Values estimated by a neural network:

SrBe15O16 (P3) | ML-DFT (r2SCAN) | valence-band hole effective mass 3.3 m₀
CaCuNi2Se4 (P-6m2) | ML-hybrid DFT (HSE06) | predicted VBM–CBM gap 0.00 eV